Properties predicted by machine learning for real and hypothetical materials (not first-principles results):

With ML-r²SCAN+U, we obtain for trigonal Co-Pt-Ru-Sn compound CoPtRuSn6 (space group P-31c, #163) (remark: without LO-TO splitting) a highest optical phonon frequency at Γ of 217 cm-1. Calculations on CuMgSi2O6 (space group C2/c) with ML-r2SCAN (remark: without LO-TO splitting) yield a highest optical phonon frequency at Γ of 1058 cm-1. Calculations on SrNbF6 (space group C2) with ML-r²SCAN0 (remark: without LO-TO splitting) yield a highest optical phonon frequency at Γ of 640 cm-1. Calculations on Co4Cu (space group I4/m) with ML-r2SCAN (remark: without LO-TO splitting) yield a highest optical phonon frequency at Γ of 276 cm-1. Calculations on Hg4Sn23 (space group I-43m) with ML-r²SCAN+rVV10 (remark: without LO-TO splitting) yield a highest optical phonon frequency at Γ of 179 cm-1. With ML-r2SCAN, we obtain for orthorhombic SmS2 (samarium sulfide) (space group Immm, #71) (remark: without LO-TO splitting) a highest optical phonon frequency at Γ of 457 cm-1. With ML-r²SCANh, we obtain for La7PdNb24O72 (space group P1) (remark: without LO-TO splitting) a highest optical phonon frequency at Γ of 942 cm-1. Calculations on tetragonal Cu2SmGaS4 (copper samarium gallium sulfide) (space group I-42m, #121) with ML-r2SCAN (remark: without LO-TO splitting) yield a highest optical phonon frequency at Γ of 361 cm-1. Calculations on tetragonal Mn-Ir compound MnIr (space group P4/mmm, #123) with ML-r2SCAN (remark: without LO-TO splitting) yield a highest optical phonon frequency at Γ of 234 cm-1. With ML-r²SCAN+rVV10, we obtain for monoclinic Ni2Sb2Se5 (space group P21/m, #11) (remark: without LO-TO splitting) a highest optical phonon frequency at Γ of 264 cm-1. Calculations on orthorhombic Ra2Fe2OSe2F2 (space group Ccc2, #37) with ML-r2SCAN (remark: without LO-TO splitting) yield a highest optical phonon frequency at Γ of 425 cm-1. With ML-r2SCAN, we obtain for orthorhombic GaNbO4 (gallium niobium oxide) (space group Pnc2, #30) (remark: without LO-TO splitting) a highest optical phonon frequency at Γ of 844 cm-1. Calculations on tetragonal Fe-Pd compound FePd2 (space group P4/mmm, #123) with ML-r2SCAN (remark: without LO-TO splitting) yield a highest optical phonon frequency at Γ of 238 cm-1. With ML-r²SCAN+rVV10, we obtain for monoclinic I6H4Cl2MnN2 (space group P21/c, #14) (remark: without LO-TO splitting) a highest optical phonon frequency at Γ of 3254 cm-1. Calculations on triclinic NaBi3W2C2O14 (space group P1, #1) with ML-r2SCAN (remark: without LO-TO splitting) yield a highest optical phonon frequency at Γ of 1524 cm-1. Calculations on rhombohedral Mo2CoN6 (molybdenum cobalt nitride) (space group R-3m, #166) with ML-HSE06 (remark: without LO-TO splitting) yield a highest optical phonon frequency at Γ of 1303 cm-1.